Learned estimates of DFT results for known or invented materials (not first-principles results).

ML-r²SCAN+rVV10 with HSE06 band edges gives Pm-3m Fe4N(111) on R-3 La4Ti3O12(01-12) (remark: this method failed a lab check) an electron injection barrier of 1.2 eV.

ML-r²SCAN with hybrid band edges predicts that the amorphous Ga2Zn2O5/silicon insulator-semiconductor interface (remark: a learned potential made the glass; this method failed a lab check) has a conduction band offset (Ga2Zn2O5 relative to Si) of -0.7 eV.

ML-r2SCAN meta-GGA gives the (10-1) surface of Ca2MgSb2 [P21/c] a VBM depth below vacuum of 3.9 eV.

ML-r2SCAN meta-GGA gives Y2Rh3IrGe4 [P-4m2, tetragonal] a heat of formation of -0.9 eV per atom.

ML-r2SCAN meta-GGA predicts that barium metavanadate [Pnma, orthorhombic] (remark: without LO-TO splitting) has a highest-frequency Γ mode without LO–TO splitting of 992 cm-1.

ML-DD-r²SCANH with spin-orbit coupling predicts that Cd2GaO2N [P63mc] has a predicted Eg of 1.5 eV.

ML-r2SCAN meta-GGA predicts that the Ru3Zn(101) surface [C2/m, monoclinic] has a work function of 4.9 eV.

ML-r²SCAN+rVV10 predicts that In4Sn2GeAs2Se13 [P-1] has a heat of formation of -0.4 eV per atom.